Q: What does ML-r2SCAN+U+rVV10 give for CdFeBr4 (space group C2/m, #12)?
A: The effective mass of holes is 4.2 m_0.

Q: What does ML-r2SCAN+rVV10 give for non-crystalline B0.49Al0.28Si0.23O1.615 (remark: a learned potential made the glass)?
A: The modulus of elasticity in tension is 52.4 GPa.

Task: estimate the ML-r2SCAN+rVV10 with HSE06 band edges result for Ba3V2O8(0001) with a Pb2ZrTiO6(110) [perovskite (100)] overlayer.
Answer: valence band discontinuity ΔE_v (positive if higher in the film) 1.80 eV

Q: What does ML-r2SCAN, from the Fermi surface give for Ta2Mn3Zn (space group P63/mmc, #194)?
A: The mean free-carrier plasma frequency ω_pl is 1.79 eV.

Task: estimate the ML-r2SCAN+rVV10 result for V(110) on top of BeAl2O4(100) (olivine structure) (remark: this method failed a lab check).
Answer: interface separation energy 2.24 J/m2

Task: estimate the ML-r2SCAN+rVV10 result for Si3Ge(112) [diamond structure (110)] covered by Ag(110) (remark: this method failed a lab check).
Answer: work of separation per unit area 1.90 J/m2

Q: What does ML-DFT-r2SCAN give for Ca2TaTe4 (space group Cm, #8)?
A: The incompressibility is 35.2 GPa.

Q: What does ML-r2SCAN+rVV10 give for CaIn2O4 (space group P21, #4) (remark: without LO-TO splitting)?
A: The highest phonon wavenumber at q = 0 (without LO–TO splitting) is 634 cm⁻¹.

Task: estimate the ML-r2SCAN+U result for Au6O7Br5 (space group C2, #5).
Answer: incompressibility 29.9 GPa

Task: estimate the ML-DFT-r2SCAN result for La2Ti4O11 (space group C2/c, #15).
Answer: static dielectric constant 30.3

Task: estimate the ML-r2SCAN+rVV10 with HSE06 band edges result for the point defect Br_Se in SrCa2Se3 (space group P-3m1, #164) (in the growth that favours it most) (remark: further charges may be stable).
Answer: defect formation energy at mid-gap -1.11 eV

Task: estimate the ML-DFT-r2SCAN result for the neutral point defect Vac_O in Mg3BiPb2O12 (space group P-1, #2) (O-rich).
Answer: formation enthalpy -0.05 eV

Q: What does ML-r2SCAN and r2SCAN+rVV10 give for Rb4NaLi3Se4 (space group C2/c, #15)?
A: The static dielectric constant is 8.0.

Q: What does ML-r2SCAN+rVV10 give for Ba3CaSe4 (space group Cmmm, #65)?
A: The electron effective mass m* is 0.43 m_0.

Task: estimate the ML-r2SCAN+rVV10 result for Te22H24N2NiO8 (space group P-1, #2).
Answer: effective mass of holes 1.60 m_0

Q: What does ML-DFT-r2SCAN give for V4CrSi3 (space group I4/mcm, #140)?
A: The estimated energy band gap is 0.00 eV.

Q: What does ML-DFT-r2SCAN give for a (100)-oriented RbW4S4O8 surface (space group P42/mnm, #136)?
A: The E_surf is 0.26 J/m2.

Q: What does ML-HSE06, on the structure from r2SCAN+U give for PaWO6 (space group Pc, #7)?
A: The electronic contribution to the dielectric constant is 4.62.

Q: What does ML-DFT-r2SCAN give for the (10-11) surface of Sr7SnTa32O88 (space group P312)?
A: The E_surf is 1.02 J/m2.

Task: estimate the ML-DFT-r2SCAN result for an isolated B solute atom in Hg (space group P63/mmc, #194).
Answer: enthalpy of solution from the pure element 2.30 eV

Q: What does ML-r2SCAN+rVV10 give for Ce3Au3Sb4 (space group I-43d, #220)?
A: The estimated energy band gap is 0.49 eV.

Q: What does ML-r2SCANh give for KAsClF3 (space group P-1, #2)?
A: The static dielectric constant is 6.04.

Task: estimate the ML-r2SCAN+rVV10 with HSE06 band edges result for MgWO4(010) with a ScN(100) overlayer.
Answer: valence band discontinuity ΔE_v (positive if higher in the film) 3.62 eV

Task: estimate the ML-DFT-r2SCAN result for Cr3Si on H-terminated diamond(110).
Answer: areal energy density of the interface 1.93 J/m2

Task: estimate the ML-DFT-HSE06 result for CsPdH2 (space group P4/mmm, #123).
Answer: estimated energy band gap 0.00 eV

Q: What does ML-DFT-HSE06 give for Rb2(OH)At (space group P21/m, #11)?
A: The electronic contribution to the dielectric constant is 2.83.

Q: What does ML-DD-RSH-CAM give for the point defect Sn_Sb in Ba3PdSb2 (space group Pnma, #62) (remark: further charges may be stable)?
A: The (−/0) CTL above the VBM is 0.19 eV.

Task: estimate the ML-DFT-r2SCAN result for HfAlMoCu (space group F-43m).
Answer: plasma frequency ω_p 2.67 eV

Task: estimate the ML-DFT-r2SCAN result for MoCrB2 (space group Amm2).
Answer: estimated energy band gap 0.00 eV

Task: estimate the ML-RPBE result for a (211)-oriented MgPd3S4 surface (space group I4/mmm, #139).
Answer: DFT-RPBE adsorption energy E_ads of H -0.13 eV

Task: estimate the ML-DFT-r2SCAN result for the Zr–Rb exchange defect in RbCoZrS3 (space group P21/m, #11) (charge: 0).
Answer: site-exchange energy for two neighboring atoms 3.66 eV

Q: What does ML-r2SCAN with HSE06 band edges give for the point defect Y_Hf in Y4Hf3O12 (space group P-1, #2) (remark: further charges may be stable)?
A: The (−/0) CTL above the VBM is 1.10 eV.